# ML estimates for possibly hypothetical materials

- Mg7Mn (Fm-3m, no. 225): ML-r²SCAN Drude plasma energy ħΩ_p 5.5 eV
- IrRhTaMg (I-4m2, no. 119): ML-r²SCAN Drude plasma energy ħΩ_p 4.7 eV
- CoZnTi3 (Pm-3m, no. 221): ML-r²SCAN plasma energy ħω_p (r2SCAN) 2.8 eV
- Al2ZnMg (C2/c, no. 15): ML-r²SCAN Drude plasma energy ħΩ_p 8.3 eV
- Co2Sr2P2N (C2/m, no. 12): ML-r²SCAN Drude plasma energy ħΩ_p 2.3 eV
- Pt2Ni9Fe (P4/mmm, no. 123): ML-r²SCAN Drude plasma energy ħΩ_p 5.7 eV
- Co16SmLa7Ge16 (I4/mmm, no. 139): ML-r²SCAN Drude plasma energy ħΩ_p 2.3 eV
- Rh3Ca2Sb (R-3m, no. 166): ML-r²SCAN Drude plasma energy ħΩ_p 3.8 eV
- YNb3Te3 (P21/m): ML-r2SCAN+rVV10 Drude plasma energy ħΩ_p 1.8 eV
- Ti3Ni2Ag (P4/mmm): ML-r²SCAN Drude plasma energy ħΩ_p 4.0 eV
- TiZr4C2 (Cmcm, no. 63): ML-r²SCAN Drude plasma energy ħΩ_p 2.8 eV
- SmFe4P12 (Im-3): ML-r2SCAN+rVV10 Drude plasma energy ħΩ_p 1.5 eV
- SnIn2Ni3 (P6/mmm, no. 191): ML-r²SCAN Drude plasma energy ħΩ_p 5.1 eV
- MgScB4 (Immm, no. 71): ML-r²SCAN Drude plasma energy ħΩ_p 4.9 eV
- Pd2GaIn3Hf2 (P4/mmm, no. 123): ML-r²SCAN Drude plasma energy ħΩ_p 4.5 eV
- BaY14Sb6Pt3 (P-62m): ML-r2SCAN+rVV10 Drude plasma energy ħΩ_p 1.8 eV
- W5Au3 (P63/mcm): ML-r²SCAN Drude plasma energy ħΩ_p 3.6 eV
- InAu9Ca2 (R-3m, no. 166): ML-r²SCAN Drude plasma energy ħΩ_p 4.4 eV
- Ta2CuPt (P-3m1, no. 164): ML-r²SCAN Drude plasma energy ħΩ_p 5.0 eV
- Al3OsZr2 (P6_3/mmc, no. 194): ML-r2SCAN, from the Fermi surface ⟨ω_p⟩ 2.9 eV
- Ba2AuCd5 (Cmcm): ML-r²SCAN Drude plasma energy ħΩ_p 3.0 eV
- Mn2ZnCu3Ca2Se8 (Cm, no. 8): ML-r²SCAN Drude plasma energy ħΩ_p 1.5 eV
- F2Ga3Al (Cm, no. 8): ML-r²SCAN Drude plasma energy ħΩ_p 3.2 eV
- Sc3NbSiNi14Sn2 (R32, no. 155): ML-r²SCAN Drude plasma energy ħΩ_p 2.2 eV
- Ag4Sb (I4/m): ML-r²SCAN Drude plasma energy ħΩ_p 5.6 eV
- Ag6Cu4YSr8 (I4_1/amd, no. 141): ML-r²SCAN Drude plasma energy ħΩ_p 2.8 eV
- La18ZnIn3CoRu8 (I-42m): ML-r²SCAN Drude plasma energy ħΩ_p 1.6 eV
- Mg4Si3Ga (P4/mmm): ML-r²SCAN Drude plasma energy ħΩ_p 7.2 eV
- Sn2Ga5GeAs (P6_3/mcm, no. 193): ML-r²SCAN Drude plasma energy ħΩ_p 4.5 eV
- Ag2Ta3Hf (Fmm2, no. 42): ML-r²SCAN Drude plasma energy ħΩ_p 4.3 eV
- Mo2RhAl2 (P4/mbm): ML-r²SCAN Drude plasma energy ħΩ_p 3.2 eV
- CaRuFeB2 (I-4m2): ML-r²SCAN Drude plasma energy ħΩ_p 2.3 eV